Machine-learning estimates, not calculations

Task: estimate the ML-predicted r2SCAN+rVV10 result for rhombohedral InSe(0001) covered by tetragonal Zr2Ni(110) (remark: this method failed a lab check: work of separation).
Answer: ideal work of separation (W_sep) 2.19 J/m2